- Ga₇ScP₈ (F4̄3m), scandium hopping between interstitial positions, ion charge: 3, path: the easiest: ML-r²SCAN on a learned potential's paths diffusion barrier 1.30 eV
- Cu₂BeSiS₄ (I4̄m2), copper vacancy hopping, ion charge: 1, path: the easiest: ML-HSE06 on a learned potential's paths diffusion barrier 0.76 eV
- Cu2InFeS4 (I-4), Cu migration by the interstitial mechanism, charge: 1, path: the easiest: ML-HSE06 on a learned potential's paths diffusion barrier 0.15 eV
- Ca₃Al₃NbSi₂S₁₄ (P321), calcium vacancy hopping, ion charge: 2, path: the easiest: ML-r²SCAN on a learned potential's paths diffusion barrier 1.07 eV
- Sr3SbSi (Pm-3m), Si migration by the interstitial mechanism, path: the easiest: ML-r²SCAN+rVV10 on a learned potential's paths diffusion barrier 0.67 eV
- SiNiO₃ (C2/c), oxygen vacancy hopping, ion charge: -2, path: the easiest: ML-HSE06 on a learned potential's paths diffusion barrier 0.99 eV
- Zr5ScZn4 (P4/mmm), Zr migration by the interstitial mechanism, path: the easiest: ML-r²SCAN on a learned potential's paths diffusion barrier 0.49 eV
- BaCo(AsO4)2 (R-3), As migration by the vacancy mechanism, charge: 2, path: the easiest: ML-r²SCAN+U on a learned potential's paths diffusion barrier 2.02 eV